formula & theory & remark & formation energy [eV/atom] \\
\hline
amorphous Hf60Zr30Al10 oxide & ML-r2SCAN+rVV10 & a learned potential made the glass & -3.7 \\